Machine-learning estimates, not calculations

[surrogate HSE06] baddeleyite-type HfO2, P_O-O_i complex (remark: shallow levels aren't counted): thermodynamic charge transition level (+5/+3) from the valence band = 1.44 eV
[ML-predicted HSE06] alpha-quartz SiO2 (P3221), one Ag atom in place of a host Si atom as a nearest neighbour of Ga at a site normally held by Si (remark: shallow levels aren't counted): -2/-3 level relative to the VBM = 4.31 eV
[ML-predicted HSE06] HfZrO4 (Pc), interstitial Fe beside Ba substituting for Hf, an ordered alloy (remark: shallow levels aren't counted): transition level above valence band (-2/-4) = 5.45 eV
[estimated HSE06] silicon, Cr atom at an interstitial site beside an Ag atom occupying a Si site (remark: shallow levels aren't counted): E(0/-1) − E_VBM = 0.89 eV
[ML-HSE06] α-Al2O3 (R-3c), first-neighbour pair formed by one Cu atom in an interstitial position and Fe on the Al sublattice (remark: shallow levels aren't counted): transition level for +1/0 relative to the VBM = 3.68 eV
[surrogate HSE06] hexagonal GaN, V_Ga-Mn_i pair (remark: shallow levels aren't counted): +1/0 ionization level above the VBM = 1.18 eV
[ML-predicted HSE06] h-BN (P63/mmc), Y on the B site beside a Ga_B substitution (remark: shallow levels aren't counted): transition level above valence band (+1/0) = 1.28 eV
[ML-predicted HSE06] monoclinic Ga2O3, nearest-neighbor pair of Sn in place of one Ga atom and a N atom occupying an O site (remark: shallow levels aren't counted): transition level above valence band (+2/+1) = 1.1 eV